Machine-learning estimates, not calculations

monoclinic Pt₃Si(111̄)/cubic ThRh₃(100) interface by ML-estimated r²SCAN+rVV10 → separation work 4 J/m^2
hexagonal tungsten mononitride (101̄2)/hexagonal silicon nitride (101̄0) interface by ML-estimated r²SCAN+rVV10 (remark: this method failed a lab check: work of separation) → separation work 3.4 J/m^2
P4/mmm FeNi(001) on Pm-3m Ti3AlC(100) by ML-estimated r²SCAN+rVV10 → separation work 3.8 J/m^2
cubic LuMg(111)/cubic germanium(111) interface by ML-estimated r²SCAN+rVV10 (remark: this method failed a lab check: work of separation) → separation work 2.6 J/m^2
cubic Sc₄C₃(100)/orthorhombic GeAsSe(001) interface by ML-estimated r²SCAN+rVV10 → separation work 1.6 J/m^2
I41/amd Sn(110) on Fm-3m YP(100) by ML-estimated r²SCAN+rVV10 → separation work 0.8 J/m^2
tetragonal cobalt distannide (110)/tetragonal tungsten disilicide (110) interface by ML-estimated r²SCAN+rVV10 → separation work 2.3 J/m^2
Pnma ZrPtGe(001) on I4/mcm Co2B(101) by ML-estimated r²SCAN+rVV10 → separation work 3.9 J/m^2
yttrium(0001)/tantalum(V) nitride (110) interface by ML-estimated r²SCAN+rVV10 (remark: this method failed its lab check) → ideal work of separation (W_sep) 2.6 J/m^2
cubic MgCu₂(111)/cubic uranium trioxide (100) interface by ML-estimated r²SCAN+rVV10 (remark: this method failed a lab check: work of separation) → separation work 2.5 J/m^2
orthorhombic tungsten diphosphide (010)/rhombohedral iridium trifluoride (011̄2) interface by ML-estimated r²SCAN+rVV10 (remark: this method failed a lab check: work of separation) → separation work 1.8 J/m^2
cubic TiTc(110)/hexagonal Nb₃Te₄(101̄0) interface by ML-estimated r²SCAN+rVV10 → separation work 2.1 J/m^2